Approximate values from a learned model for real and hypothetical materials.

trigonal NiBr2 (P-31c, no. 163) was studied in ML-r2SCAN+U+rVV10 shifted to the HSE06 gap, where its RI at 589 nm equals 2.2.